Within ML-r²SCAN, potassium samarium niobium oxide (KSm₂NbO₆) (space group C2/m, no. 12) is found to have a minimum lattice thermal conductivity of 1.1 W/(m·K).
Within ML-r²SCAN, intermetallic FeTaAgSn (space group F4̄3m, no. 216) is found to have a reflectivity at the bottom of the spectral dip of 46 %.
Mg4HgSe5 (space group I-4m2) was studied in ML-r2SCAN+rVV10 shifted to the HSE06 gap, where its optical constant n at 589 nm equals 2.5.
Within ML-r²SCAN, La₆Hf₃Mn₈Ni₁₆Rh₃ (space group P6̄2m, no. 189) is found to have a spin polarization at the Fermi level of -21 %.